Calculated results with some random noise added

molybdenite (MoS2) in P6_3/mmc, No. 194, substitutional N on the S site paired with substitutional Nb on the Mo site | approximate HSE06 hybrid DFT | transition level above valence band (-1/-2) 0.62 eV
4H-SiC, substitutional N on the C site paired with substitutional Sc on the Si site | approximate HSE06 hybrid DFT (remark: at or just beyond a band edge in HSE06) | transition level above valence band (+1/0) 0.09 eV
ordered Hf0.5Zr0.5O2 in Pc, No. 7, substitutional C on the O site paired with substitutional Y on the Hf site, long-range-ordered alloy | approximate HSE06 hybrid DFT (remark: the host may rearrange around C_O–Y_Hf(+3)) | transition level above valence band (+3/+1) 3.44 eV
monoclinic HfO2 in P2_1/c, No. 14, substitutional N on the O site paired with substitutional Sn on the Hf site | approximate HSE06 hybrid DFT (remark: the host may rearrange around N_O–Sn_Hf(+5)) | transition level above valence band (+5/+4) 0.19 eV